Estimates from a network trained on simulations for possibly hypothetical materials (not simulated directly):

| Compound | Symmetry | System | Theory | Surface energy [J m-2] |
|---|---|---|---|---|
| KFeCl2F | P4/mmm | (110) surface | ML-r2SCAN+rVV10 | 0.41 |
| RuAs₄F₁₂ | I4̄3m, No. 217 | (4 1 1)-oriented surface | ML-r2SCAN+rVV10 | 0.16 |
| Ag₂Sn₅Rh₂Au₁₀ | P3, No. 143 | (0001)-oriented surface | ML-r²SCAN | 0.69 |
| Cd4Al6MoO16 | I-43m | (100) surface | ML-r²SCAN | 1.36 |